# Values estimated by a neural network for known or invented materials (not calculations)

When the O_Cd defect in Cd2SeO (No. 156) is calculated with ML-HSE06 (remark: further charges may be stable), the (−/0) charge transition level below the CBM is 0.01 eV. We ran ML-r2SCAN+rVV10 on FeBO3(10-14) (R-3c)/AlSb(110) (F-43m) and found that its interface dipole is 0.63 eV. When Cs2Rb6Ge2I3Br9 (R-3m) is calculated with ML-r2SCAN+rVV10, the dE_g/dP is -53 meV/GPa. We ran ML-r2SCAN+rVV10 on Ti2N(110) (P42/mnm)/BN(110) (F-43m) and found that its interface dipole is -1.58 eV. When the Sc-Cu compound Sc3Cu4 (No. 63) is calculated with ML-r2SCAN, the universal anisotropy factor A_U is 0.81. We ran ML-r2SCAN on the Y-Pd-Ga compound YPd9Ga2 (No. 123) and found that its ε_1 at 633 nm is 2.5. When the Cs-Cd-Zn-Bi compound Cs2CdZnBi2 (No. 72) is calculated with ML-r2SCAN+rVV10, the R at λ = 450 nm is 46.8 %. We ran ML-r2SCAN shifted to the HSE06 gap on RbV3O6(SeO3)2 (No. 40) and found that its η_max of an ideal 0.5 μm thick solar cell (direct transitions only) is 1.4 %.